Rough figures, taken from calculations and perturbed at random.

We consider O in place of As or P at the interface of In0.5Ga0.5P on GaAs(001) (1.56×10¹⁴ per cm²), for which the approximate HSE06 segregation energy (from the interior of In0.5Ga0.5P) is -0.03 eV.
[approximate HSE06] The binding energy (positive if they attract) (B_Si(-1) + Pt_Si(+1) → B_Si–Pt_Si(0)) for substitutional boron next to substitutional platinum (B_{Si}–Pt_{Si}) in diamond cubic Si (Fd-3m) is about 0.55 eV.
Property: upper bound on the migration barrier (in all three dimensions); system: vacancy-mediated zirconium diffusion on the nickel sublattice in orthorhombic NiSi; approximate r2SCAN value: 2.9 eV.
Note that the approximate r²SCAN+rVV10 work of separation for the Pd3B(110)/AuSn4(010) interface is about 2.15 J/m².
What does approximate r2SCAN give for the transition level above valence band (+1/-1) of yttrium substituting for lanthanum next to the hydrogen interstitial (Y_{La}–H_{i}) in hexagonal La2O3 (P-3m1)? about 2.32 eV.
The approximate r2SCAN segregation energy at the deepest site for lithium in ruthenium at 700 K is -0.97 eV.
The approximate HSE06 valence band offset (Si0.5Ge0.5 less Ge) for the interface between the Si0.5Ge0.5 film and the Ge(001) substrate (remark: the alloy is an ordered stand-in) is -0.11 eV.
Within the approximate HSE06 + SOC approximation, the shift of the electron barrier for substitutional B on Si site 12 (8 Ti and 1 Si neighbors) in the film of the amorphous Ti0.50Si0.50/Si contact (sample 18) takes the value 0.01 eV.
Result for the InAs1−xSbx (x = 0.375)/AlxGa1−xSb (x = 0.1875) heterojunction (substrate: GaSb(001)) (remark: a layer has next to no gap), approximate HSE06 + SOC level, electron barrier from the first layer into the second: 0.89 eV.
Using approximate r2SCAN, we find that the top of the highest hop in which the guest moves for vacancy-mediated copper diffusion on the tantalum sublattice in WC-type TaN (remark: 2 of the search's elastic bands or relaxations gave no result, which could hide a lower path) is 1.65 eV.
Approximate r2SCAN puts the migration barrier (in all three dimensions) for interstitial oxygen (O_{i}) diffusion in fcc Pt at 1.81 eV.
The approximate r2SCAN prediction for the segregation energy (from the interior of Ge) of the Si0.5Ge0.5/Ge(001) heterojunction with O incorporated interstitially at the interface (1.55×10¹⁴ per cm²) (remark: the alloy is an ordered stand-in) is -1.8 eV.
Method: approximate HSE06 + SOC; property: hole barrier from the first layer into the second; structure: the Zn0.875Mg0.125S0.4375Se0.1875Te0.375/Zn0.9375Mg0.0625S0.5625Te0.4375 heterojunction (substrate: ZnSe(001)); value: about -0.19 eV.
